A machine-learned model estimated all of the following values to approximate the stated functional; they are not calculations or measurements. Some random noise has been added.

Next is an overlayer of Ag(001) on rock salt-type TiN(001) with Cl at 0.40 monolayer coverage at the buried interface (remark: not checked against measurements), where ML-r2SCAN puts the impurity-modified work of separation at about 0.38 J/m².
Our ML-r2SCAN+rVV10 estimate of the work of separation (relaxed, with the impurity staying on whichever surface gives the lower energy) for a film of Sn(100) on V-ended SrVO3(001) (cubic perovskite structure) with S at a dose of 6.9e14 cm^-2 at the interface (remark: this method has passed no lab check, and failed one on pairs that react) is 0.9 J/m2.
Our ML-r2SCAN estimate of the relaxed work of separation for a film of Re(0001) on TiO2(101) (rutile structure) with an amount of Mn equivalent to 0.40 ML at the interface (remark: not checked against measurements) is about 1.7 J/m2.
Note that the ML-r2SCAN relaxed work of separation (cost per unit area of detaching the film, with the impurity on the more favourable face) for the Bi(0001)-on-NiSi2(110) (fluorite structure) interface carrying F at a dose of 1.3e15 cm^-2 (remark: not checked against measurements) is 0.16 J/m².
What does ML-r2SCAN+rVV10 give for the relaxed separation work (lower of the values for leaving the impurity on the film or on the substrate) of an interface holding N at 6.8 atoms per nm² between Pd(001) and MoC(10-10) (tungsten carbide structure) (remark: this method has passed no lab check, and failed one on pairs that react)? 2.8 J/m².
The ML-r2SCAN value of the separation energy per unit area (after relaxation, impurity kept on the side that minimizes the energy) for a film of In(101) on C54-type TiSi2(010) with a sheet density of 8.6e14 Mg atoms per cm² at the interface (remark: not checked against measurements) is about 1.4 J/m².
